Surrogate-model predictions

Formula, Symmetry, Case, Method, Remark, Charge transition level (0/-1) below the conduction band minimum [eV]
monoclinic HfO2, P21/c, Li interstitial in the first coordination shell of the Cr interstitial, surrogate HSE06, shallow levels aren't counted, 0.45